Estimates from a network trained on simulations:

We ran ML-r²SCAN on orthorhombic Ga$_{2}$La$_{3}$Rh$_{3}$ (No. 63) and found that its imaginary part of the interband dielectric function at 5 eV is 6.89.
When orthorhombic GdPdSSe (No. 24) is calculated with ML-r2SCAN shifted to the HSE06 gap, the birefringence at a wavelength of 589 nm is 0.69.